Estimates for ideal, clean interfaces

Task: estimate the ML-estimated r2SCAN+rVV10 result for tetragonal TaAs(103)/cubic RbBr(100) (remark: this method failed a lab check: work of separation).
Answer: interfacial work of separation 0.31 J m⁻²

Task: estimate the ML-estimated r2SCAN+rVV10 result for Ce(111) on TiC(001) (rock salt structure) (remark: this method has passed no lab check, and failed one on pairs that react).
Answer: interfacial work of separation 2.63 J m⁻²

Task: estimate the ML-estimated r2SCAN+rVV10 result for tetragonal Hf3Ge2(110)/orthorhombic V2MoO8(010) (remark: this method failed a lab check: work of separation).
Answer: interfacial work of separation 3.42 J m⁻²

Q: What does ML-estimated r2SCAN+rVV10 give for rhombohedral NiS(10-11)/β′-NbRu(101)?
A: The interfacial work of separation is 3.5 J m⁻².

Task: estimate the ML-estimated r2SCAN+rVV10 result for rutile RuO2(110)/cubic Mo3Ga(100).
Answer: interfacial work of separation 3.67 J m⁻²

Task: estimate the ML-estimated r2SCAN+rVV10 result for Al(001) on MoSi2(101) (remark: this method has passed no lab check, and failed one on pairs that react).
Answer: interfacial work of separation 2.69 J m⁻²

Q: What does ML-estimated r2SCAN+rVV10 give for tetragonal BaNb7O9(001)/fluorite-type HgF2(100) (remark: this method failed a lab check: work of separation)?
A: The interfacial work of separation is 2.02 J m⁻².

Task: estimate the ML-estimated r2SCAN+rVV10 result for Pm-3m HoRh(111) on Pbcm PbO(100) (remark: this method failed a lab check: work of separation).
Answer: interfacial work of separation 1.18 J m⁻²

Task: estimate the ML-estimated r2SCAN+rVV10 result for trigonal CaMg2Sb2(0001)/trigonal SrZn2P2(0001).
Answer: interfacial work of separation 0.91 J m⁻²

Q: What does ML-estimated r2SCAN+rVV10 give for cubic FeSi(110)/orthorhombic BaPbO3(121)?
A: The interfacial work of separation is 3.51 J m⁻².

Task: estimate the ML-estimated r2SCAN+rVV10 result for cubic Sc3InN(100)/rhombohedral Al4C3(0001) (remark: this method failed a lab check: work of separation).
Answer: interfacial work of separation 1.51 J m⁻²

Task: estimate the ML-estimated r2SCAN+rVV10 result for orthorhombic HfSi2(021)/hexagonal Hf5Ge3(10-10).
Answer: interfacial work of separation 3.46 J m⁻²